Surrogate-model predictions for possibly hypothetical materials.

Calculations on the (001) surface of CoOs3 (space group Pmmm) with ML-DFT (r2SCAN) yield an energy of adsorption of OOH (r²SCAN meta-GGA) of 2.91 eV.
With ML-DFT (r2SCAN), we obtain for the (010) Na3LuAt6 surface (space group C2/m, monoclinic) (from the bulk band edges) a valence band maximum below the vacuum level of 5.95 eV.
Calculations on the (10-10) Hf2Cr2NO3 surface (space group P-6m2, hexagonal) with ML-DFT (r2SCAN) yield a r²SCAN adsorption energy of O of -2.06 eV.
With ML-r²SCAN+U, we obtain for SrScMnTiO6 (space group P1, triclinic) an effective mass of holes of 4.6 m_e.
With ML-hybrid DFT (HSE06), we obtain for BaMnGeO5 (space group C2/c, monoclinic) an estimated E_g of 2.52 eV.
Calculations on the (10-12) surface of Sc8N (space group P-62m) with ML-DFT (r2SCAN) yield a specific surface energy of 1.31 J/m².
Calculations on ZnGeTeO6 (space group P312, trigonal) (at 300 kelvin) with ML-DFT (r2SCAN) yield a κ_L (isotopically pure) of 7.7 W m⁻¹ K⁻¹.
Calculations on the Na0.5K0.5NbO3/Ag0.5K0.5NbO3 heterojunction on SrTiO3(001) with an ML model of a dielectric-dependent hybrid + SOC (remark: this method failed a lab check) yield a valence band step from the second layer to the first layer of -0.53 eV.
With ML-r²SCAN+rVV10, we obtain for tetragonal Pb2ZrTiO6 (100) [perovskite (110)] with a B1 KF (100) overlayer (remark: this method failed a lab check) a work per unit area to separate the interface into two free surfaces of 0.70 J/m².
Calculations on amorphous Si0.579C0.421:H (24 at.% H, 2.085 g/cc) with ML-DFT (r2SCAN) (remark: a learned potential made the glass) yield a static dielectric constant of 8.5.
With ML-DFT (r2SCAN), we obtain for ScCu2Ga on β-Ga2O3(-201) a γ_int of -2.07 J/m².
With ML-DFT (r2SCAN), we obtain for amorphous Ti-B (28 at.% B, balance Ti) (remark: a learned potential made the glass) an energy of formation of -0.25 eV per atom.
Calculations on Ga3SbAs2 (space group I222, orthorhombic) with ML-r²SCAN+rVV10 yield an elastic shear modulus of 41.8 GPa.
With an ML model of a dielectric-dependent hybrid + SOC, we obtain for the β-Al0.25In0.25Ga1.5O3/β-Al1.25In0.5Ga0.25O3 heterojunction on β-Ga2O3(010) (remark: this method failed a lab check) a conduction band step from the first layer to the second layer of 0.41 eV.
Calculations on In0.5625Ga0.4375As/In0.25Al0.75As0.6875Sb0.3125 on InP(001) with ML-HSE06 + SOC (remark: this method failed a lab check) yield a conduction band step from the first layer to the second layer of 0.97 eV.
Calculations on NiSb2 on CdSe(0001) with ML-r²SCAN with HSE06 band edges (remark: this method failed a lab check) yield an n-type barrier height of 0.11 eV.
With an ML model of a dielectric-dependent hybrid + SOC, we obtain for the CaGe0.25Ti0.75O3/KNbO3 heterojunction on Ba0.5Ca0.5TiO3(001) (remark: this method failed a lab check) a conduction band step from the first layer to the second layer of -0.95 eV.
Calculations on the (0001) Ce2CuGe3 surface (space group P-6m2, hexagonal) with ML-r²SCAN+rVV10 yield a specific surface energy of 1.45 J/m².
Calculations on the (0001) surface of Ca3N2 (space group P-3m1) with ML-DFT (r2SCAN) yield a valence band maximum below the vacuum level of 2.18 eV.
With ML-DFT (r2SCAN), we obtain for amorphous SiMgON (26.1 at.% Si, 14 at.% Mg, 47.3 at.% O and 12.6 at.% N) (remark: a learned potential made the glass) an estimated bandgap with tail states of 3.54 eV.
With ML-r²SCAN+rVV10, we obtain for ordered Cd0.75Zn0.25Te (space group P-43m, cubic) a bulk elastic modulus of 43.8 GPa.
Calculations on monolayer GaSe on NiAl(110) with ML-r²SCAN+rVV10 with HSE06 band edges (remark: this method failed a lab check) yield an n-type barrier height of 1.03 eV.
With an ML model of a dielectric-dependent hybrid + SOC, we obtain for K0.5Ag0.5TaO3/Ba0.5Sr0.5Hf0.75Ti0.25O3 on PrScO3(001) (remark: this method failed a lab check) a valence band step from the second layer to the first layer of 0.41 eV.
Calculations on the (2-10) surface of Mg3In3SiAs4P5 (space group P-1) (from the bulk band edges) with ML-hybrid DFT (HSE06) yield a valence band maximum below the vacuum level of 5.28 eV.